Machine-learning estimates, not calculations

Fm-3m Pt(100) on R3m KBrO3(11-20) | ML-estimated r²SCAN+rVV10 (remark: this method failed a lab check: work of separation) | work per unit area to separate the interface into two free surfaces 0.74 J/m^2
Im-3m Mo(110) on P63/mmc PtSb(10-11) | ML-estimated r²SCAN+rVV10 | work per unit area to separate the interface into two free surfaces 3.39 J/m^2
P63/mmc Ti2AlN(10-10)/I41/a CaMoO4(101) junction | ML-estimated r²SCAN+rVV10 (remark: this method failed a lab check: work of separation) | work per unit area to separate the interface into two free surfaces 1.01 J/m^2
Pm-3m TbMg(111)/Fd-3m LuRh2(111) junction | ML-estimated r²SCAN+rVV10 | work per unit area to separate the interface into two free surfaces 3.88 J/m^2